Estimates, from a fitted model

Each compound, then its ML-estimated bandgap [electron-volts]
La0.34In0.66As 0.39
Na2NbAgS4 (Fddd, #70) 2.6
TlHgBiSe3 1.1
LaV2BiO8 2.6
WSBr3.88Cl0.12 1.9
Tb3InS6 2.0
Sn0.52Ge0.48Bi2Te4 0.20
Cs2AgInBr1.35Cl4.65 3.2
Li4FeO4 1.4
Mo0.4W0.6S2 (P63/mmc, #194) 2.0
Nd3Te(BrO2)3 3.5
TlC6S4Br4Cl2O2 2.6
Ge0.2Rh0.8O2 0.9
Nd0.03PPr0.97S4 3.1
Cs9MgH11 4.0
Zn0.08Mn0.92CuP 0.73
Li2.8As0.71Se0.29 2.2
LiGd2C2N4F3 4.6
K2BaI2Br2 (I4/mmm) 5.4
Al0.85Ga0.15As0.39Sb0.61 1.5
Zr0.19Ti0.81S3 1.1
Si0.4Sn0.6O2 4.7
V2PdS6 0.56
I3KO12Zr2 4.2